Estimated by a model fitted to DFT

When the TaO2(100) [P42/mnm]/TiGe2(001) [Fddd] interface is calculated with ML-predicted r2SCAN+rVV10, the interface separation energy is 1.7 J/m2.
We ran ML-predicted r2SCAN+rVV10 on the Ag(111) [Fm-3m]/Al2Ge2O7(110) [C2/c] interface (remark: this method failed a lab check: work of separation) and found that its interface separation energy is 0.9 J/m2.
We ran ML-predicted r2SCAN+rVV10 on the DyH2(110) [Fm-3m]/Hf3Si2(100) [P4/mbm] interface and found that its interface separation energy is 2.2 J/m2.
We ran ML-predicted r2SCAN+rVV10 on the RbErO2(10-14) [R-3m]/ThO2(111) [Fm-3m] interface and found that its interface separation energy is 0.9 J/m2.